ML estimates (not first-principles results).

When AsBi7La8O32 in P2 is calculated with ML-r2SCAN meta-GGA, the G is 39.1 GPa.
When paired Al-on-Ti and Ti-on-Al antisites in AlTe8Ti4 in C2/m (charge: 0) is calculated with ML-r2SCAN meta-GGA, the formation energy of a pair of neighbouring anti-site defects is 0.89 eV.
We ran ML-r2SCAN meta-GGA on the amorphous SiO2/HfO2 interface modified by an oxide layer of 75 at.% Nd and 25 at.% Eu on a cation basis (remark: a learned potential made the glass; this method failed a lab check; the HfO2 is largely crystalline) and found that its ΔV_th is -0.544 V.
When ScNiSi/AlP(001) is calculated with ML-r2SCAN meta-GGA, the interfacial energy is 0.53 J/m2.
We ran ML-r2SCAN meta-GGA on Tm/ZnO(10-10) and found that its interfacial energy is -7.10 J/m2.
We ran ML-r²SCAN+rVV10 on the (101) surface of CsYbI3 in Pnma and found that its surface energy γ is 0.28 J/m2.
When Sr interstitial migration in S3SnSr in Pm-3m (ion charge: 2, path: the easiest) is calculated with ML-HSE06 on a learned potential's paths, the migration barrier is 0.70 eV.
We ran ML-RPBE on Al4La2Ru7Se6Si (1 1 0) in I4mm and found that its E_ads(N) from RPBE is -0.36 eV.
We ran ML-r²SCAN+rVV10 on a neutral Pt vacancy in PtSe2 in P-3m1 (Pt-rich) and found that its ΔE_f is 3.36 eV.
We ran ML-r2SCAN meta-GGA on HfSi on AlN(10-10) and found that its interfacial energy is 2.28 J/m2.
We ran ML-r2SCAN meta-GGA on BaCr2MgO8 in P-3m1 and found that its hole effective mass is 2.38 m₀.
We ran ML-r²SCAN+rVV10 on Immm Na2PtO2(001) on P63/mmc Be(0001) (remark: this method failed a lab check) and found that its separation work is 0.74 J/m2.
When FeN4Ti6 in Cmcm is calculated with ML-r2SCAN meta-GGA, the estimated E_gap is 0.00 eV.
We ran ML-r2SCAN meta-GGA on the amorphous SiO2/HfO2 interface modified by an oxide layer of 50 at.% P and 50 at.% Tm on a cation basis (remark: a learned potential made the glass; this method failed a lab check; the HfO2 is largely crystalline) and found that its ΔV_th is -0.274 V.
We ran ML-r²SCAN+rVV10 on an orthorhombic NiSb2(010)/trigonal GaAsO4(01-12) junction (remark: this method failed a lab check) and found that its separation work is 0.72 J/m2.
When Ga5La4Y in Imm2 is calculated with ML-r2SCAN meta-GGA, the estimated E_gap is 0.00 eV.
When amorphous Si-Hf (41 at.% Hf, balance Si) is calculated with ML-r2SCAN meta-GGA (remark: a learned potential made the glass), the density is 9.17 g/cm3.
When Be3Cr3InMgO12 in R3 is calculated with ML-DD-RSH-CAM with spin-orbit coupling, the estimated E_gap is 2.24 eV.
When a hexagonal Na3P(0001)/orthorhombic InSbS3(001) heterostructure is calculated with ML-r²SCAN+rVV10 with HSE06 band edges, the valence band offset ΔE_v (positive if lower in InSbS3) is 1.78 eV.
When amorphous Zr80Al20 oxynitride with 16% N is calculated with ML-r²SCAN with HSE06's shift (remark: a learned potential made the glass; this method failed a lab check), the estimated E_Tauc is 3.88 eV.
When AsBaI2PSr3 in Cmce is calculated with ML-r²SCAN+rVV10, the hole effective mass is 2.17 m₀.
When the SrZrO3–Ba0.5Sr0.5Hf0.25Ti0.75O3 heterointerface (substrate: NaSbO3(001)) is calculated with an ML model of a dielectric-dependent hybrid with spin–orbit coupling (remark: this method failed a lab check), the conduction band offset ΔE_c (positive if lower in SrZrO3) is -1.74 eV.
We ran ML-HSE06 hybrid DFT on a Cs vacancy (V_Cs) in Br8CsH2Sb in P-1 (remark: further charges may be stable) and found that its acceptor level (0/-) above E_v is 0.76 eV.
We ran ML-r²SCAN+rVV10 on InMoO4(O2) in Imm2 and found that its CBM effective mass is 11.8 m₀.
We ran ML-r²SCAN+rVV10 on F6Rb2Si in Fm-3m and found that its compression modulus is 25.1 GPa.
We ran ML-HSE06 with spin–orbit coupling on GaAs0.1875Sb0.8125/AlAs on GaAs0.375P0.625(110) (remark: this method failed a lab check) and found that its conduction band offset ΔE_c (positive if lower in GaAs0.1875Sb0.8125) is 0.03 eV.
When C on As's site in BeAs2 in C2/c is calculated with ML-HSE06 hybrid DFT (remark: further charges may be stable), the acceptor level (0/-) above E_v is 0.02 eV.
When Ca2Cu4Ga6Mn18Rh9 in P-1 is calculated with ML-r2SCAN meta-GGA, the compression modulus is 112 GPa.
When CsGdSe4 in P4/nbm is calculated with ML-r²SCAN+rVV10, the static relative permittivity is 10.8.
We ran ML-r²SCAN with HSE06 band edges on V3B2/c-BN(001) (remark: this method failed a lab check) and found that its n-type Schottky barrier is 3.07 eV.
When amorphous Si30.7Al7.7O38.8N22.8 is calculated with ML-HSE06 hybrid DFT (remark: a learned potential made the glass), the estimated E_gap (incl. tail states) is 4.70 eV.
We ran ML-HSE06 hybrid DFT on CrGeO6Ti in R3 and found that its estimated E_gap is 1.81 eV.